Surrogate-model predictions

When the CoGe (001) [C2/m]/K (100) [Im-3m] interface is calculated with estimated r2SCAN+rVV10, the work of separation is 1.16 J/m².

When the ZrSi (010) [Cmcm]/LaRu2 (110) [Fd-3m] interface is calculated with estimated r2SCAN+rVV10, the work of separation is 3.57 J/m².

We ran estimated r2SCAN+rVV10 on the ZrS (001) [P4/nmm]/Bi2Ru2O7 (110) [Fd-3m] interface and found that its work of separation is 2.12 J/m².

We ran estimated r2SCAN+rVV10 on the BaAl2O4 (0001) [P6_322]/GaSb (111)A [F-43m] interface and found that its work of separation is 0.88 J/m².

When the Al (111) [Fm-3m]/TiSb2 (112) [I4/mcm] interface is calculated with estimated r2SCAN+rVV10, the work of separation is 1.58 J/m².

When P4/mmm MnPd(110) on Fm-3m Ir2P(110) is calculated with estimated r2SCAN+rVV10, the work of separation is 3.58 J/m².

When the TaGe2 (10-10) [P6_222]/BiInO3 (010) [Pna2_1] interface is calculated with estimated r2SCAN+rVV10 (remark: this method failed a lab check: work of separation), the work of separation is 2.1 J/m².

We ran estimated r2SCAN+rVV10 on the Ge (100) [Fd-3m]/Zn3P2 (001) [P4_2/nmc] interface and found that its work of separation is 1.29 J/m².

When the Hf (10-11) [P6_3/mmc]/Sc2C (01-11) [P-3m1] interface is calculated with estimated r2SCAN+rVV10, the work of separation is 2.79 J/m².

When the CoGe (100) [C2/m]/Bi2O2S (021) [Pnnm] interface is calculated with estimated r2SCAN+rVV10 (remark: this method failed a lab check: work of separation), the work of separation is 1 J/m².

When the FeSi (110) [P2_13]/LaP (100) [Fm-3m] interface is calculated with estimated r2SCAN+rVV10, the work of separation is 1.78 J/m².

When F-43m BAs(110) on Pnma LaScO3(001) is calculated with estimated r2SCAN+rVV10, the work of separation is 1.89 J/m².